Estimated by a model fitted to DFT

| Crystal | Space group | System | Theory | Remark | Result |
|---|---|---|---|---|---|
| Al2O3 | R-3c | migration of interstitial Si, corundum, charge -2 | ML-r2SCAN | - | migration energy 1.85 eV |
| ZnTe | F-43m | interstitial Cl next to interstitial Li | surrogate HSE06 | shallow levels aren't counted | CBM-referenced depth of ε(+2/0) 2.05 eV |
| Ga2O3 | - | +2 state of interstitially diffusing Ta, β-phase | ML-estimated HSE06 | - | energy barrier for diffusion (excluding formation) 1.2 eV |
| m-ZrO2 | - | Re at a site normally held by Zr in the first coordination shell of the F-on-O substitution | estimated HSE06 | - | binding energy (positive if they attract) (Fermi level at mid-gap) -0.43 eV |
| C | Fd-3m | complex of Mg substituting for C and an extra, interstitial F atom | ML-predicted HSE06 | shallow levels aren't counted | position of the +1/0 level above the VBM 0.22 eV |
| A-La2O3 | - | nearest-neighbor pair of indium in place of one lanthanum atom and a C_La substitution | ML-predicted HSE06 | - | charge-conserving binding energy for C_La(+3) + In_La(0) → C_La–In_La(+3) 0.67 eV |
| anatase (TiO2) | - | Si_Ti-Na_i complex | ML-HSE06 | - | binding energy with pair and constituents neutral 0.22 eV |
| α-quartz SiO2 | - | Sc_Si-Si_i pair | ML-HSE06 | - | equilibrium binding energy at the valence band's top 1.92 eV |
| 3C-SiC | - | As_Si-Te_Si complex | ML-predicted HSE06 | - | complex binding energy with E_F at mid-gap -0.95 eV |
| zinc-blende CdTe | F-43m | Li atom at an interstitial site beside I on the Te site | surrogate HSE06 | shallow levels aren't counted | position of the +2/0 level above the VBM 1.43 eV |
| wurtzite GaN | P63mc | In_Ga-La_Ga complex | ML-predicted HSE06 | - | binding energy of the neutral pair -0.04 eV |
| HfO2 | Pca21 | Re_Hf-Sn_Hf pair | ML-predicted HSE06 | - | Fermi-level-dependent binding energy at the host's own trapped hole's level 0.16 eV |
| bixbyite In2O3 | Ia-3 | Ge on In's site next to interstitial Ni | ML-estimated HSE06 | - | binding energy (positive if they attract) (Fermi level at the conduction band's bottom) 0.35 eV |
| hexagonal BN | - | Mn-on-B substitution paired with B substituting for N at nearest-neighbour distance | ML-estimated HSE06 | - | binding energy (positive if they attract) (B_N(0) + Mn_B(0) → B_N–Mn_B(0)) 2.74 eV |
| cubic Y2O3 | - | Mn on Y's site next to interstitial Ni | surrogate HSE06 | - | defect-pair binding energy for Mn_Y(-1) + Ni_i(+1) → Mn_Y–Ni_i(0) 1.22 eV |
| wurtzite AlN | - | single Ti atom replacing Al paired with Mo at a site normally held by Al at nearest-neighbour distance | surrogate HSE06 | - | binding energy of the pair in charge state -2 0.4 eV |